| crystal | space group | functional | electron effective mass m* [m₀] |
|---|---|---|---|
| MgSbAsO6 | C2/c, no. 15 | ML-DFT-r2SCAN | 0.39 |
| K4BaP2 | R-3m | ML-r2SCAN+rVV10 | 0.261 |
| strontium bismuth phosphide (Sr3BiP) | R3m, no. 160 | ML-r2SCAN+rVV10 | 0.185 |
| C14H10MnP6Rh | C2/m, no. 12 | ML-r2SCAN+rVV10 | 3.5 |
| Li3Mg14Ta7Cr2Fe7O47 | P6_3/mmc, no. 194 | ML-r2SCAN+U | 15.4 |
| K2TiBr6 (potassium hexabromotitanate(IV)) | Fm-3m, no. 225 | ML-r2SCAN+rVV10 | 2.22 |
| Sr3SeTe2 | R-3, no. 148 | ML-r2SCAN+rVV10 | 0.41 |
| NaGeSi2BO8 | P-1 | ML-r2SCAN+rVV10 | 0.55 |
| cesium cerium scandium sulfide (Cs4CeSc3S8) | R-3m, no. 166 | ML-r2SCAN+rVV10 | 0.63 |
| Sn2WF8 | C2/m | ML-r2SCAN+U | 16.8 |
| KSn(C2O4)F | P21/c | ML-r2SCAN+rVV10 | 4.3 |
| Mg2In4Se3S5 | P3m1 | ML-r2SCAN+rVV10 | 0.181 |
| lithium calcium phosphide (Li4Ca3P4) | Immm, no. 71 | ML-DFT-r2SCAN | 0.47 |
| Sr2SbO2(PO4) | P-1 | ML-DFT-r2SCAN | 1.23 |
| SrCu3Si4O12 | Cm, no. 8 | ML-DFT-r2SCAN | 25.1 |
| SiGe3As16H32 | P21 | ML-r2SCAN+rVV10 | 1.01 |